| Formula | Theory | Remark | Modulus of elasticity in tension [GPa] |
|---|---|---|---|
| glassy Se46S38Ge16 | ML-r²SCAN+rVV10 | a learned potential made the glass | 11.5 |
| amorphous Zn79Sn14Al7 oxide | ML-r²SCAN+rVV10 | a learned potential made the glass | 102 |
| glassy La50Te50 | ML-r²SCAN+rVV10 | a learned potential made the glass | 45.8 |
| amorphous Ta75Ti19Te6 oxide | ML-r²SCAN+rVV10 | a learned potential made the glass | 92 |
| glassy Se59Sb33Si8 | ML-r²SCAN+rVV10 | a learned potential made the glass | 17.7 |
| glassy SnO2-WO3-In2O3-Al2O3 (molar ratio 36.7:36.7:14.6:12) | ML-r²SCAN+rVV10 | a learned potential made the glass | 89 |
| amorphous Al42Sn15Te43 | ML-r²SCAN+rVV10 | a learned potential made the glass | 39.5 |
| glassy S41Ge25Sb18Te16 | ML-r²SCAN+rVV10 | a learned potential made the glass | 22.5 |
| non-crystalline Zr83Ti17 | ML-DFT (r2SCAN) | a learned potential made the glass; the modulus is about 15% above a fully relaxed glass's | 64 |
| glassy Hf0.57Al0.43O0.7N0.73 | ML-r²SCAN+rVV10 | a learned potential made the glass | 170 |
| amorphous In35Zn34Ge31 oxide | ML-r²SCAN+rVV10 | a learned potential made the glass | 91 |
| glassy Al2O3-ZrO2-TeO2 (molar ratio 27.4:52.2:20.4) | ML-r²SCAN+rVV10 | a learned potential made the glass | 118 |
| glassy Ta2O5-ZrO2 (molar ratio 73.9:26.1) | ML-r²SCAN+rVV10 | a learned potential made the glass | 97 |
| glassy SiO2-ZnO-ZrO2-SnO2 (molar ratio 52:20:19:9) | ML-r²SCAN+rVV10 | a learned potential made the glass | 81 |
| amorphous Zr51Si28B14Ni7 | ML-DFT (r2SCAN) | a learned potential made the glass; the modulus is about 15% above a fully relaxed glass's | 135 |
| glassy Se53Zn20P15La12 | ML-r²SCAN+rVV10 | a learned potential made the glass | 33.3 |
| amorphous Al53La29In18 oxide | ML-r²SCAN+rVV10 | a learned potential made the glass | 104 |
| glassy H9N11Si80 (2.235 g/cm3) | ML-r²SCAN+rVV10 | a learned potential made the glass | 107 |
| glassy Sb78Al16In6 | ML-r²SCAN+rVV10 | a learned potential made the glass | 39.2 |
| glassy Se47Al34Te12S7 | ML-r²SCAN+rVV10 | a learned potential made the glass | 31.7 |
| glassy B82Nb9N9 (2.372 g/cm3) | ML-r²SCAN+rVV10 | a learned potential made the glass | 306 |
| amorphous Ta82Al18 oxide | ML-r²SCAN+rVV10 | a learned potential made the glass | 93 |
| glassy Si0.87Sr0.1Al0.03O0.79N0.73 | ML-r²SCAN+rVV10 | a learned potential made the glass | 135 |
| non-crystalline Mn79B12Ta5Al4 | ML-DFT (r2SCAN) | a learned potential made the glass; the modulus is about 15% above a fully relaxed glass's | 117 |